Surrogate-model predictions

compound & theory & remark & work of separation W_sep [J/m2] \\
\hline
C40 NbGe2(10-10)/tetragonal Mo3B2(201) & estimated r2SCAN+rVV10 & - & 3.5 \\
Li2O(110)/Y(0001) interface & estimated r2SCAN+rVV10 & this method failed a lab check: a work of adhesion's change between two substrates & 1.46 \\
CaMoO4(001)/Al(001) interface & estimated r2SCAN+rVV10 & this method failed a lab check: a work of adhesion's change between two substrates & 0.92 \\
antifluorite Rh2P(100)/half-Heusler ZrCoBi(100) & estimated r2SCAN+rVV10 & this method failed a lab check: work of separation & 3.67 \\